Estimates, from a fitted model

For each compound: ML-estimated heat conductivity [W/(m K)]; ML-estimated maximum zone-centre phonon frequency [cm⁻¹]
V12Ge3PbS26 | 1.65 460
Li20MgS2N2O14 | 2.19 1000
Al0.67Ga0.2As0.33P0.8 | 6.9 460
MnGe2 (P6222) | 10.9 260
Li3AsSe3 | 1.10 370
CsI5Sn2 | 0.368 130
K4Ge3Zn3Ag2As8 | 1.01 290
RuTa7 (I4/mmm) | 25.3 200
NaAsPt2F10 | 1.18 700
VS6Br3 | 1.21 550
Nb2As0.66S0.34C | 19.0 610
Mn2O6Sn | 13.9 730
Zr1.008Hf0.112Ir0.98Sb0.9 | 6.0 220
CuCoV | 28.2 300
Nd6CaSeO13 | 1.59 700
Ba3N2 | 1.12 440
Ni2Te2.55P0.45O8 | 1.83 920
MgEu2Si2S7 | 1.41 560
AgBr11Cs4Tl2 | 0.331 210
Zr2NaMn5 | 7.8 310
Gd3InS6 | 1.16 350
SiIrCr | 8.3 430
Ga0.95Sb0.8Sr0.2Te0.05 | 1.49 220
GaLa3O6 | 2.80 650
Al2LaClO4 | 4.20 830
ZrNa2TeO6 | 3.73 830
NiSn3P4 | 15.4 340
CaFPbBiS3 | 0.92 330
In12Ge3H2S13 | 1.10 790
Ga0.95Al0.05 | 44.6 280
LiLaSiTe4 | 0.84 410
FeLi6P2Se7 | 1.21 460